ruthenium calcium arsenide (Ru3Ca2As) (R-3m, #166), (21-31) facet by ML-r²SCAN+rVV10 → E_surf 1.41 J/m²
titanium germanide (Ti3Ge) (P42/n, #86), (001) facet by ML-r2SCAN meta-GGA → E_surf 1.97 J/m²
Ho3N2Se (P63/mmc), (0001) surface by ML-r2SCAN meta-GGA → E_surf 1.29 J/m²
indium gallium germanide (In6GaGe2) (Immm, #71), (001) facet by ML-r2SCAN meta-GGA → E_surf 0.42 J/m²
TiRuBeSn (F-43m), (110) surface by ML-r2SCAN meta-GGA → E_surf 1.47 J/m²
SnZnSbAs(11-1) (Cc, #9) by ML-r2SCAN meta-GGA → E_surf 0.58 J/m²
SrCa3Co intermetallic (Cmmm, #65), (130) facet by ML-r2SCAN meta-GGA → E_surf 0.47 J/m²
tantalum vanadium selenide (Ta2VSe6) (C2/m, #12), (100) facet by ML-r²SCAN+rVV10 → E_surf 0.18 J/m²
Hf3B4N (P63/mmc), (10-15) surface by ML-r2SCAN meta-GGA → E_surf 2.92 J/m²
cobalt carbide (Co3C2) (R-3c, #167), (10-11) facet by ML-r2SCAN meta-GGA → E_surf 1.83 J/m²
Ti4ScO6P2(0001) (P-6m2, #187) by ML-r2SCAN meta-GGA → E_surf 0.42 J/m²
terbium chromium oxide (Tb2Cr4O15) (P-1, #2), (1-10) facet by ML-r2SCAN meta-GGA → E_surf 0.34 J/m²
In2LiPTe2(114) (I-4m2, #119) by ML-r2SCAN meta-GGA → E_surf 0.45 J/m²
potassium gallium telluride (KGaTe3) (P1, #1), (100) facet by ML-r²SCAN+rVV10 → E_surf 0.20 J/m²
erbium scandium palladium selenide (Er5Sc2Pd2Se2) (Imm2, #44), (011) facet by ML-r2SCAN meta-GGA → E_surf 1.04 J/m²
Mn2Ga2Fe2Co8SnGe (Pmmn), (101) surface by ML-r2SCAN meta-GGA → E_surf 2.12 J/m²